Estimates from a network trained on simulations for materials that may not exist

Within ML-r2SCAN, Ta6Cu2Mo4PdW4 [Pm] is found to have a R(633 nm) of 58.6 %.

Within ML-r2SCAN, Bi2 Co4 Y3 [P-3m1] is found to have a R(633 nm) of 48.8 %.

Cu1 Ga2 La1 Pd2 [P-4m2] was studied in ML-r2SCAN, where its R(633 nm) equals 64.1 %.

In1 Ru4 Ti5 [P4/mmm] was studied in ML-r2SCAN, where its R(633 nm) equals 56.6 %.